Estimated by a model fitted to DFT

| formula | theory | remark | result |
|---|---|---|---|
| Pm-3m NbRh3(110) on Fm-3m BaF2(110) | surrogate r2SCAN+rVV10 | this method failed a lab check: work of separation | work of separation (WoS) 0.9 J/m² |
| RuAl(110)/V₂O₅(001) (shcherbinaite structure) | surrogate r2SCAN+rVV10 | this method failed a lab check: a work of adhesion's change between two substrates | interfacial cleavage energy 1.37 J/m² |
| Pm-3m NbRh3(110) on Fd-3m LaRh2(111) | surrogate r2SCAN+rVV10 | - | work of separation (WoS) 3.3 J/m² |
| AlTi₄N₃(0001) on top of BaZnO₂(0001) | surrogate r2SCAN+rVV10 | this method failed a lab check: work of separation | work of separation (WoS) 1.8 J/m² |
| Fe₃O₄(110) on top of Cu₂SiS₃(010) | surrogate r2SCAN+rVV10 | this method failed a lab check: work of separation | work of separation (WoS) 0.89 J/m² |
| Zr₅Te₄(110) on top of TaN(112̄0) (P6̄m2) | surrogate r2SCAN+rVV10 | - | work of separation (WoS) 1.98 J/m² |
| FePt(100) on top of TaN(112̄0) (P6̄2m) | surrogate r2SCAN+rVV10 | - | work of separation (WoS) 2.93 J/m² |
| P63/mmc Zr(10-10) on Im-3m Ta(110) | surrogate r2SCAN+rVV10 | - | work of separation (WoS) 4.23 J/m² |
| Al3Sc(111) on Sc2Si2O7(110) (thortveitite structure) | surrogate r2SCAN+rVV10 | this method failed a lab check: a work of adhesion's change between two substrates | interfacial cleavage energy 0.91 J/m² |
| Ca(001)/Si₃N₄(101̄0) (β-silicon nitride structure) | surrogate r2SCAN+rVV10 | this method failed its lab check | interfacial cleavage energy 2.04 J/m² |
| Na(110)/YAlO₃(001) (orthorhombic perovskite structure) | surrogate r2SCAN+rVV10 | this method failed a lab check: a work of adhesion's change between two substrates | interfacial cleavage energy 0.66 J/m² |
| ZrSe₃(101) on top of RbI(100) | surrogate r2SCAN+rVV10 | - | work of separation (WoS) 0.23 J/m² |
| Ca(001)/HfO₂(001) (tetragonal zirconia structure) | surrogate r2SCAN+rVV10 | this method failed a lab check: a work of adhesion's change between two substrates | interfacial cleavage energy 1.47 J/m² |
| Pmmn Cu3Al(001) on Fm-3m Ag(100) | surrogate r2SCAN+rVV10 | - | work of separation (WoS) 2.24 J/m² |
| Cu₂CdSnTe₄(101) on top of SnSb₂Te₄(0001) | surrogate r2SCAN+rVV10 | - | work of separation (WoS) 0.27 J/m² |
| Rh(001)/TaSi₂(112̄1) (C40 structure) | surrogate r2SCAN+rVV10 | this method has passed no lab check, and failed one on pairs that react | interfacial cleavage energy 5.16 J/m² |
| IrO₂(100) on top of c-BN(110) | surrogate r2SCAN+rVV10 | this method failed a lab check: work of separation | work of separation (WoS) 1.32 J/m² |
| ZrC(100) on top of YZn(100) | surrogate r2SCAN+rVV10 | - | work of separation (WoS) 2.27 J/m² |
| Fd-3m YIr2(110) on Fd-3m NdMg2(111) | surrogate r2SCAN+rVV10 | - | work of separation (WoS) 3.51 J/m² |
| RuAl(110) on top of CaCl₂(110) | surrogate r2SCAN+rVV10 | this method failed a lab check: work of separation | work of separation (WoS) 0.47 J/m² |
| La₂O₂S(011̄1) on top of perovskite CaSnO₃(010) | surrogate r2SCAN+rVV10 | - | work of separation (WoS) 1.44 J/m² |
| BeSiN₂(010) on top of Ca₂Sn(100) | surrogate r2SCAN+rVV10 | - | work of separation (WoS) 1.64 J/m² |
| LuIr₂(110) on top of Fe(111) | surrogate r2SCAN+rVV10 | - | work of separation (WoS) 4.24 J/m² |
| NbIr₃(111) on top of ScNi₂(111) | surrogate r2SCAN+rVV10 | - | work of separation (WoS) 4.88 J/m² |